These calculated values have been blurred a little, so none is exact

Compound & Symmetry & System & Functional & Remark & Result \\
\hline
ZnO (zinc oxide) & - & F$_{O}$-Sn$_{Zn}$ associate & approximate hybrid DFT (HSE06) & - & transition level above valence band (+3/+1) 1.27 eV \\
monoclinic ordered Hf$_{0.5}$Zr$_{0.5}$O$_2$ & Pc, no. 7 & W$_{Hf}$-V$_{O}$ associate, ordered alloy phase & approximate hybrid DFT (HSE06) & - & transition level above valence band (+1/0) 3.51 eV \\
m-hafnium oxide & - & In$_{Hf}$-S$_{O}$ associate & approximate hybrid DFT (HSE06) & a level of In_Hf–S_O may be missing & transition level above valence band (+1/-1) 2.09 eV \\
AlN (aluminum nitride) & - & C$_{N}$-Mg$_{Al}$ associate & approximate hybrid DFT (HSE06) & - & transition level above valence band (-1/-2) 3.09 eV \\
bixbyite indium oxide & - & Mg$_{In}$-V$_{In}$ associate & approximate hybrid DFT (HSE06) & Mg_In–v_In(+2) can rearrange into a lower defect; the host may rearrange around Mg_In–v_In(+2); the host may rearrange around Mg_In–v_In(+1) & transition level above valence band (+2/+1) 0.54 eV \\
corundum (alumina) & - & Y$_{Al}$-Zn$_{Al}$ associate & approximate hybrid DFT (HSE06) & - & transition level above valence band (+1/0) 0.84 eV \\
h-boron nitride & P6$_3$/mmc, no. 194 & B$_{N}$-O$_{N}$ associate & approximate hybrid DFT (HSE06) & - & transition level above valence band (0/-1) 3.64 eV \\